Estimates, from a fitted model

Columns: ML-estimated thermal conductivity [W/(m K)]; ML-estimated bulk modulus [gigapascals]; ML-estimated Debye temperature [K]
F6PtSr is 1.1, 25.6, 200
Rb3Sb5Se3S6 is 0.74, 19.2, 170
BiTe6Ag9 is 0.23, 46.8, 140
RbI0.92Br0.08 is 1.5, 11.7, 110
Mg2Ge0.9Si0.1 is 4.3, 54, 490
MgSiP0.26As1.74 (I-42d, #122) is 8, 69, 330
Ni4ErB3O10 is 4.2, 171, 580
Rb2As2Se5 is 0.9, 14.0, 140
Na4Ti0.95Se0.05O4 is 2.2, 57, 460
SrP3N5 is 7.5, 112, 560
CsTe5Ag9 is 0.19, 41.4, 140
In2Nb (P4/mmm) is 17, 94, 270
CsLaSe2 is 1.5, 33.6, 190
Mg0.92Ni0.08GeN2Gd0.02O0.03 (Pna21, #33) is 13, 151, 630
Eu3Co5O12 is 5.7, 168, 440
Ba2ZrTeO6 is 2.0, 120, 380
Rh3Sn0.7In0.3 is 13, 209, 300
CdSnP0.3As1.7 is 2.7, 59, 230
Se6FeSb2 is 1.5, 33.7, 190
AgSbO2 (Fm-3m, #225) is 1.3, 44.5, 210
Ca2.88Fe0.09Mn0.03Al2Si1.2Ge1.8O12 is 4.6, 160, 690
Ru0.9Rh0.1S1.92 is 14, 186, 530
Na2HoLuF8 is 3.2, 76, 350
CaSi2.88Ge0.12Pt is 22, 112, 360